# Learned estimates of DFT results for known or invented materials

When the SiO₂(100) [I4̄2d]/ZnSb(010) [Pbca] heterojunction is calculated with ML-r2SCAN+rVV10 with HSE06 band edges, the VBM of the film relative to the substrate is -4.66 eV.

When C2/m As2Te3(001) on I-4 InPS4(100) is calculated with ML-r2SCAN+rVV10 with HSE06 band edges, the VBM of the film relative to the substrate is 2.10 eV.

When Immm LiC(112) on I4mm BaSrTi2O6(110) [perovskite (100)], fit 2 is calculated with ML-r2SCAN+rVV10 with HSE06 band edges, the VBM of the film relative to the substrate is 0.24 eV.

When Pnma MoO3(100) on Pnma Ca2Ge(100) is calculated with ML-r2SCAN+rVV10 with HSE06 band edges, the VBM of the film relative to the substrate is -2.95 eV.

We ran ML-r2SCAN+rVV10 with HSE06 band edges on the ZrOS(110) [P2₁3]/Sr₂PdO₃(101) [Immm] heterojunction and found that its VBM of the film relative to the substrate is -0.57 eV.

When the RuTe₂(100) [Pa3̄]/YF₃(101) [Pnma] heterojunction is calculated with ML-r2SCAN+rVV10 with HSE06 band edges, the VBM of the film relative to the substrate is 5.20 eV.

When the MgO₂H₂(0001) [P3̄m1]/MgS(100) [Fm3̄m] heterojunction is calculated with ML-r2SCAN+rVV10 with HSE06 band edges, the VBM of the film relative to the substrate is -0.20 eV.

We ran ML-r2SCAN+rVV10 with HSE06 band edges on the PbS(100) [Fm3̄m]/Ge(100) [Fd3̄m] heterojunction and found that its VBM of the film relative to the substrate is -0.49 eV.

When the KLaO₂(0001) [R3̄m]/Si(111) [Fd3̄m] heterojunction is calculated with ML-r2SCAN+rVV10 with HSE06 band edges, the VBM of the film relative to the substrate is -0.30 eV.

When F-43m GaAs(100) on R-3m Bi2Te2S(0001) is calculated with ML-r2SCAN+rVV10 with HSE06 band edges, the VBM of the film relative to the substrate is 1.05 eV.

When Fm-3m SrF2(110) on R-3c AlF3(10-14), fit 3 is calculated with ML-r2SCAN+rVV10 with HSE06 band edges, the VBM of the film relative to the substrate is 1.81 eV.

When the LuN(100) [Fm3̄m]/SrTiO₃(100) [Pm3̄m] heterojunction is calculated with ML-r2SCAN+rVV10 with HSE06 band edges, the VBM of the film relative to the substrate is 2.01 eV.

We ran ML-r2SCAN+rVV10 with HSE06 band edges on the IrSb₃(110) [Im3̄]/Sr₂Sn(001) [Pnma] heterojunction and found that its VBM of the film relative to the substrate is 0.06 eV.

We ran ML-r2SCAN+rVV10 with HSE06 band edges on the SrY₂O₄(001) [Pnma]/BaS₃(100) [P4̄2₁m] heterojunction and found that its VBM of the film relative to the substrate is -1.44 eV.

When R-3c InF3(01-12) on Fm-3m Mg2Si(111) is calculated with ML-r2SCAN+rVV10 with HSE06 band edges, the VBM of the film relative to the substrate is -6.19 eV.

When the BaF₂(110) [Fm3̄m]/AlN(112̄0) [P6₃mc] heterojunction is calculated with ML-r2SCAN+rVV10 with HSE06 band edges, the VBM of the film relative to the substrate is -4.02 eV.

We ran ML-r2SCAN+rVV10 with HSE06 band edges on the Bi₂Al₄O₉(010) [Pbam]/RbCl(110) [Fm3̄m] heterojunction and found that its VBM of the film relative to the substrate is 0.71 eV.

We ran ML-r2SCAN+rVV10 with HSE06 band edges on the CdS(111)A [F4̄3m]/CdSe(101̄0) [P6₃mc] heterojunction and found that its VBM of the film relative to the substrate is -0.41 eV.

When the Sr₂NBr(101̄4) [R3̄m]/ZnSe(110) [F4̄3m] heterojunction is calculated with ML-r2SCAN+rVV10 with HSE06 band edges, the VBM of the film relative to the substrate is 0.41 eV.

We ran ML-r2SCAN+rVV10 with HSE06 band edges on the ZnSe(110) [F4̄3m]/PbBr₂(100) [Pnma] heterojunction, coincidence cell 2 and found that its VBM of the film relative to the substrate is 1.31 eV.

When the Ba₄Sb₂O(001) [I4/mmm]/BaH₂(001) [Pnma] heterojunction is calculated with ML-r2SCAN+rVV10 with HSE06 band edges, the VBM of the film relative to the substrate is 2.08 eV.

When the CaO(100) [Fm3̄m]/InAs(110) [F4̄3m] heterojunction is calculated with ML-r2SCAN+rVV10 with HSE06 band edges, the VBM of the film relative to the substrate is -1.70 eV.

When the HfO₂(111) [Fm3̄m]/LuNbO₄(110) [C2/c] heterojunction is calculated with ML-r2SCAN+rVV10 with HSE06 band edges, the VBM of the film relative to the substrate is -0.02 eV.

When the CaTa₄O₁₁(101̄2) [P6₃22]/Ba₂ZrO₄(001) [I4/mmm] heterojunction is calculated with ML-r2SCAN+rVV10 with HSE06 band edges, the VBM of the film relative to the substrate is -0.54 eV.